Values estimated by a neural network for possibly hypothetical materials (not calculations).

ML-r2SCAN run on Na3TmZr2O7 [P6_3, No. 173] finished: rigidity modulus = 54 GPa
ML-r²SCAN+rVV10 run on MgZn2SnPN5 [Cm, No. 8] finished: effective hole mass = 1.31 m_0
ML-r²SCAN+rVV10 run on amorphous Ge–Sb–Te (24 at.% Ge, 7 at.% Sb and 69 at.% Te) (remark: a learned potential made the glass) finished: mass per unit volume = 5.52 g cm⁻³
ML-r²SCAN+rVV10 with HSE06 band edges run on Pm-3m LiTl(110) on F-43m BAs(100), fit 2 (remark: this method failed a lab check) finished: Ec − EF at the interface = 1.53 eV
ML-r²SCAN+rVV10 run on C [P63/mmc], dilute Ge solute finished: heat of solution with respect to the pure elemental solute = 6.00 eV
ML-r2SCAN run on PdTiO4(10-1) [P2/c, No. 13] finished: γ_surf = 1.38 J/m2
ML-r2SCAN run on Co2IrAl4 [R-3m, No. 166] finished: formation enthalpy = -0.59 eV/atom
ML-HSE06+SOC run on Cd0.75Mg0.25S/In0.625Ga0.375As0.125P0.875 heterojunction, strained to InP (001) (remark: this method failed a lab check) finished: VBM of the first layer relative to the second layer = -1.25 eV